These notes report only estimates from a machine-learned model of what the named methods would give, not calculations or measurements. Some random noise has been added.

Note that the surrogate DFT (r2SCAN) bulk-to-interface segregation energy for a single As atom replacing Ge at the interface between Rh (fcc) and Ge(001) (remark: an idealized interface) is -1.0 eV.
Density functional theory with surrogate r2SCAN+rVV10 puts the separation energy per unit area (after relaxation, impurity kept on the side that minimizes the energy) for a layer of Cu3Au(111) on a substrate of MgO(001) (rock salt structure) with H at a coverage of 0.75 ML sandwiched between them (remark: this method failed a lab check: a work of adhesion's change between two substrates) at 0.4 J m⁻².
The predicted relaxed separation energy per unit area for the Co(0001)/ScPO4(100) (zircon structure) interface with O impurities at 7.9e14 cm⁻² (remark: not checked against measurements), using surrogate DFT (r2SCAN), is 0.1 J m⁻².
Surrogate DFT (r2SCAN) predicts the interfacial dopant segregation energy for N on the Si sublattice placed at the TiCu-on-Si(001) interface (remark: an idealized interface) to be -2.47 eV.
Result for TiN(001) in contact with ThO2(110) (fluorite structure) across an interface containing 7.6e14 atoms/cm² of B (remark: not checked against measurements), surrogate DFT (r2SCAN) level, interfacial work of separation (both surfaces relaxed, impurity retained by the one that binds it more strongly): 0.64 J m⁻².
For a defect pair of Sc at an interstitial site and Re incorporated on the Ge sublattice (Scᵢ–Re_Ge) in zincblende SiGe (ordered alloy phase), the binding energy (positive if they attract) (between neutral defects) expected from surrogate hybrid DFT (HSE06) is 2.12 eV.
For the binding energy of the complex (isolated defects minus complex) for neutral defects for a complex of interstitial B and interstitial vanadium in zircon (ZrSiO₄), the surrogate hybrid DFT (HSE06) value is 1.20 eV.
In surrogate r2SCAN+rVV10, the relaxed interfacial work of separation associated with V(110) bonded to V-ended SrVO3(001) (cubic perovskite structure) with F at 1/3 monolayer coverage in between (remark: this method has passed no lab check, and failed one on pairs that react) is about 1.5 J m⁻².
Entry for a Sb–Si defect pair (Sb_P–Si_P) in 3C-gallium monophosphide: surrogate hybrid DFT (HSE06) association energy (energy cost of separating the pair) for neutral defects = 0.2 eV.
For a system consisting of the Ti interstitial where Pt2Ge meets Si(001) (remark: an idealized interface), the surrogate DFT (r2SCAN) bulk-to-interface transfer energy (dopant energy at the best interface site minus that in the semiconductor) is -2.6 eV.
At the surrogate DFT (r2SCAN) level, the interfacial dopant segregation energy for the Pd interstitial at the junction of Hf2Ga3 and Si(110) (remark: an idealized interface) is -2.3 eV.
In the surrogate DFT (r2SCAN) description of substitutional Zn on the Si site at the interface that Si(001) forms with Lu (remark: an idealized interface), the dopant segregation energy (best interface site relative to the semiconductor interior, negative if the interface is preferred) is about -2.4 eV.
Turning to the NiAl(110)/MgF2(100) (rutile structure) boundary decorated with S at 8.6 atoms per nm² (remark: not checked against measurements), the surrogate DFT (r2SCAN) interfacial work of separation amounts to 0.0 J m⁻².
If you need the separation energy per unit area (after relaxation, impurity kept on the side that minimizes the energy) for CuAu(101) on YOF(0001) (rhombohedral oxyfluoride structure) with Mn at 8.1 atoms per nm² trapped beneath the film (remark: this method failed a lab check: a work of adhesion's change between two substrates), surrogate r2SCAN+rVV10 gives 0.50 J m⁻².
